Machine-learning estimates, not calculations

We ran ML-HSE06 on interstitial Li next to interstitial N in diamond cubic Si (Fd-3m) and found that its binding energy of the complex (energy cost of separating the pair) for neutral defects is 1.66 eV.
We ran estimated HSE06 on P on Te's site next to Ta on Cd's site in zinc-blende CdTe (F-43m) and found that its binding energy of the complex (energy cost of separating the pair) for EF at the VBM is 0.24 eV.
When the (As_N–La_Ga) defect complex in hexagonal gallium(III) nitride is calculated with ML-estimated HSE06, the binding energy of the complex (energy cost of separating the pair) for EF at midgap is -0.29 eV.
We ran surrogate HSE06 on Fe on Hf's site next to Se on O's site in HfSiO4 (I41/amd) and found that its binding energy of the complex (energy cost of separating the pair) for Fe_Hf⁰ + Se_O⁺² → (Fe_Hf–Se_O)⁺² is 1.89 eV.
When Al on Si's site next to Be on Si's site in 3C-SiC (F-43m) is calculated with surrogate HSE06, the binding energy of the complex (energy cost of separating the pair) for Al_Si⁻¹ + Be_Si⁻¹ → (Al_Si–Be_Si)⁻² is -0.39 eV.
When the (Ge_Al–Na_Al) defect complex in α-aluminium oxide (R3̄c, no. 167) is calculated with estimated HSE06, the binding energy of the complex (energy cost of separating the pair) for Ge_Al⁺¹ + Na_Al⁻² → (Ge_Al–Na_Al)⁻¹ is 1.17 eV.
When Cu on Mg's site next to Na on Mg's site in MgO (Fm-3m) is calculated with ML-estimated HSE06, the binding energy of the complex (energy cost of separating the pair) for Cu_Mg⁺¹ + Na_Mg⁻¹ → (Cu_Mg–Na_Mg)⁰ is 0.59 eV.
We ran surrogate HSE06 on the (Zn_Ga–Fᵢ) defect complex in beta-gallia (C2/m, no. 12) and found that its binding energy of the complex (energy cost of separating the pair) for Zn_Ga⁺¹ + Fᵢ⁰ → (Zn_Ga–Fᵢ)⁺¹ is 0.51 eV.